Estimated by a model fitted to DFT

compound  symmetry  case  method  result
o-HfO2  Pca21  complex of a Nb_Hf substitution and interstitial F  estimated HSE06  charge-conserving binding energy for Nb_Hf(-5) + F_i(-1) → Nb_Hf–F_i(-6) -0.12 eV
zinc-blende SiGe  -  Sc on the Ge sublattice directly beside interstitial Cr, an ordered alloy  ML-predicted HSE06  binding energy with pair and constituents neutral 1.58 eV
α-quartz SiO2  -  Te_O substitution next to an extra, interstitial Fe atom  ML-estimated HSE06  binding energy of the -1 complex 0.88 eV
InGaZnO4  P2/m  substitutional As on the Ga site immediately neighbouring Ge on the In sublattice, an ordered alloy  ML-predicted HSE06  binding energy of the complex formed via As_Ga(0) + Ge_In(+1) → As_Ga–Ge_In(+1) 0.04 eV
4H-SiC  -  interstitial Cr atom in the first coordination shell of the N interstitial  ML-HSE06  association energy for Cr_i(+1) + N_i(-1) → Cr_i–N_i(0) 2.22 eV
m-ZrO2  -  nearest-neighbour configuration of interstitial Ni and Y occupying one Zr site  ML-HSE06  charge-conserving binding energy for Y_Zr(-1) + Ni_i(0) → Y_Zr–Ni_i(-1) 0.23 eV
β-Si3N4  -  Li occupying one Si site in the first coordination shell of H at an interstitial site  ML-HSE06  binding energy with the Fermi level at mid-gap 3.41 eV
wurtzite AlN  P63mc  As on N's site next to Hf on Al's site  ML-estimated HSE06  neutral-state association energy 0.42 eV